Approximate values: calculated results with some random noise added.

In this work, the segregation energy from bulk In0.5Ga0.5As for Be in place of Ga or In at the interface of In0.5Ga0.5As on InP(001) (1.43×10¹⁴ per cm²) at the approximate DFT (r2SCAN) level is 0.02 eV.
For an interstitial Br atom at the Si0.5Ge0.5-on-Ge(001) interface (1.55 x 10^14 cm^-2) (remark: the alloy is an ordered stand-in), approximate hybrid DFT (HSE06) gives the dopant segregation energy (interface minus Ge bulk) as -0.11 eV.
Next is interstitial F at the In0.5Al0.5As/InP(001) interface (1.43 x 10^14 cm^-2), where approximate hybrid DFT (HSE06) puts the segregation energy from bulk InP at about -0.73 eV.
Next is As incorporated on the N sublattice at the AlN-on-GaN(0001) interface (2.85 x 10^14 cm^-2), where approximate hybrid DFT (HSE06) puts the segregation energy from bulk GaN at 0.01 eV.
Approximate DFT (r2SCAN) | Sn substituting for Ge or Si at the Ge/Si(001) heterointerface (1.69 x 10^14 cm^-2) | dopant segregation energy (interface minus Ge bulk) | -0.01 eV
Approximate DFT (r2SCAN) predicts the segregation energy from bulk Si0.75Ge0.25 for Al in place of Ge or Si at the interface of Si0.75Ge0.25 on Si(110) (0.6×10¹⁴ per cm²) (remark: the alloy is an ordered stand-in) to be 0.01 eV.
Our approximate DFT (r2SCAN) estimate of the segregation energy from bulk GaAs for an interstitial Na atom at the GaAs-on-Ge(110) interface (1.46 x 10^14 cm^-2) is about -0.1 eV.
The approximate DFT (r2SCAN) number for the segregation energy from bulk GaN of Cd in place of Al or Ga at the interface of Al0.25Ga0.75N on GaN(0001) (2.85×10¹⁴ per cm²) is -0.1 eV.
As for O_i at the Ge/Si(110) heterointerface (0.8 x 10^14 cm^-2), the dopant segregation energy (interface minus Si bulk) with approximate DFT (r2SCAN) comes out at -0.01 eV.
Entry for an interstitial Li atom at the Si0.5Ge0.5-on-Si(111) interface (0.65 x 10^14 cm^-2) (remark: the alloy is an ordered stand-in): approximate DFT (r2SCAN) dopant segregation energy (interface minus Si bulk) = 0.0 eV.
The value we adopt for the approximate DFT (r2SCAN) segregation energy from bulk Si0.5Ge0.5 of bismuth occupying Ge or Si lattice sites at the interface of Si0.5Ge0.5 on (001)-oriented silicon (0.84 x 10^14 cm^-2) (remark: the alloy is an ordered stand-in) is 0.0 eV.
In the approximate hybrid DFT (HSE06) description of Al in place of Ge or Si at the interface of Si0.75Ge0.25 on Si(001) (1.69×10¹⁴ per cm²) (remark: the alloy is an ordered stand-in), the dopant segregation energy (interface minus Si bulk) is -0.17 eV.
The approximate DFT (r2SCAN) data give the segregation energy from bulk Si0.5Ge0.5 for Pb in place of Ge or Si at the interface of Si0.5Ge0.5 on Si(111) (0.65×10¹⁴ per cm²) (remark: the alloy is an ordered stand-in) as about -0.1 eV.
For O as an interstitial at the interface of Si0.75Ge0.25 on Si(110) (1.19×10¹⁴ per cm²) (remark: the alloy is an ordered stand-in), we find the approximate DFT (r2SCAN) segregation energy from bulk Si0.75Ge0.25 to be -0.02 eV.
Here the segregation energy from bulk GaAs for Sc substituting for Al or Ga at the Al0.25Ga0.75As/GaAs(001) interface (1.56 x 10^14 cm^-2) is given by approximate hybrid DFT (HSE06) as -0.04 eV.
